Estimates, from a fitted model

# ML-estimated lattice parameter [nm]; ML-estimated melting point [K]; ML-estimated formation enthalpy [eV atom⁻¹]; ML-estimated Debye temperature [K]; ML-estimated bulk modulus [GPa]
Zn4TaTi3O12 (R-3m), 0.5700, 1646, -2.68, 499, 175
YB2Co2C (I4/mmm), 0.3563, 1939, -0.49, 533, 192
tetragonal BaTb$_{2}$Si$_{2}$ (I4/mmm), 0.4727, 1809, -0.68, 260, 51
cubic InN$_{2}$ (Pa$\bar{3}$), 0.5277, 1325, 0.32, 485, 177
rhombohedral NaPrS$_{2}$ (R$\bar{3}$m), 0.4135, 1760, -2.06, 293, 44.0
tetragonal As$_{20.3}$Zn$_{0.1}$Pt$_{5.7}$Ge$_{3.9}$ (P4$_{2}$/mnm), 0.657, 1110, -0.34, 301, 117
tetragonal CaPt$_{4}$Pb$_{2}$ (I4/mmm), 0.763, 1361, -0.49, 175, 115
Na2TlPb (P63/mmc), 0.647, 670, -0.23, 133, 23.7